Crystal	Symmetry	Functional	Minimum plasma frequency [eV]
YInSn3	Pnma	ML-r2SCAN	3.4
Ba2GeSi3	Fmmm	ML-r2SCAN	2.3
Sr2Cu3Zn4Al	P-4m2	ML-r2SCAN	3.8
La2PdCu3Ge4	I-4m2	ML-r2SCAN	4.0
Ti4ZnIr3	I4/mmm	ML-r2SCAN	2.9
BaIn4N3	P4/mmm	ML-r2SCAN	1.7
Sr2RhIrSn4	Amm2	ML-r2SCAN	3.4
PCu2Al4	I4/mmm	ML-r2SCAN	5.1
La3YSn2	Ibam	ML-r2SCAN	1.6
LiLaPu2N4	Cmcm	ML-r2SCAN	0.3
CaIr4Al3	P4/mmm	ML-r2SCAN	5.1
Cu2AgSe2	P4/mbm	ML-r2SCAN	2.5
Ca2LaPd	Cmcm	ML-r2SCAN	1.9
Ba2NiSb2	P63/mmc	ML-r2SCAN	0.7
CaLaGa4	Immm	ML-r2SCAN	2.2
ScRh2Ge	P4/mmm	ML-r2SCAN	3.3
HfMgSc5Al	P-62m	ML-r2SCAN	1.3
Ta5Pd2Ni4	Pbam	ML-r2SCAN	2.2
Mg2InCu7Sn3Pd6	Cmmm	ML-r2SCAN	4.9
HfTiPd4Al2	P-6m2	ML-r2SCAN	3.0
Y2HfRh3	P-3m1	ML-r2SCAN	4.6
La3Y2Lu4Ir8	Immm	ML-r2SCAN	3.0
Ba7SrNi4Au4	P2/m	ML-r2SCAN	1.6
La5Si3P	P63/mcm	ML-r2SCAN	0.3